Machine-learning estimates, not calculations

| compound | symmetry | case | functional | result |
|---|---|---|---|---|
| InP | - | interstitial Bi atom with charge +1, zinc-blende | surrogate HSE06 | long-range migration barrier 1.01 eV |
| Cu2O | - | Be(i) in charge state +2, cuprite | estimated r2SCAN | long-range migration barrier 0.63 eV |
| ZrO2 | P42/nmc | Pt atom at an interstitial site carrying total charge +2, tetragonal | ML-estimated r2SCAN | migration enthalpy 1.94 eV |
| 4H-SiC | - | -2 state of the interstitial S atom | ML-predicted HSE06 | kinetic barrier to long-range diffusion 1.69 eV |